Rough figures, taken from calculations and perturbed at random.

We report the approximate r²SCAN (+5/+4) charge transition level above the VBM for Ca on Hf's site next to N on O's site in monoclinic HfO2 (P21/c) (remark: the host may rearrange around Ca_Hf–N_O(+5); Ca_Hf–N_O(+5) may not be converged; the host may rearrange around Ca_Hf–N_O(+4); Ca_Hf–N_O(+4) may not be converged) as about -0.41 eV.
Q: What is the approximate r2SCAN+rVV10 interfacial work of separation for BeSe (110)/PtGeSe (010)? A: 0.16 J m⁻².
We report the approximate r²SCAN partitioning energy (bulk Si0.75Ge0.25 minus bulk Si) for Be in place of Ge or Si at the interface of Si0.75Ge0.25 on Si(110) (1.19×10¹⁴ per cm²) (remark: the alloy is an ordered stand-in) as -0.32 eV.
Applied to a nearest-neighbor B_Si–H_i pair in hafnon (HfSiO4), approximate r²SCAN gives the (+1/0) charge transition level above the VBM as -0.2 eV.
The predicted pair binding energy (Sc_Hf′ + Sr_Hf′′ → (Sc_Hf–Sr_Hf)′′′, energy cost of separating the pair) for Sc on Hf's site next to Sr on Hf's site in HfZrO4 (Pc, an ordered alloy), using approximate HSE, is about -0.61 eV.
Note on a nearest-neighbor Ca_Ga–Sn_Ga pair in β-Ga2O3: (+1/0) charge transition level above the VBM with approximate HSE is about 0.5 eV.
Density functional theory with approximate r²SCAN puts the segregation energy from bulk InP for the Mg-on-Ga or Mg-on-In substitutional defect at the interface of In0.5Ga0.5As on (001) InP (1.43×10¹⁴ cm⁻²) at -0.16 eV.
The approximate r2SCAN+rVV10 with HSE06 band edges functional places the hole barrier from MoS2 into MoSTe for the MoSTe/MoS2 vdW heterojunction (remark: this method failed a lab check: barrier for holes) at -1.56 eV.
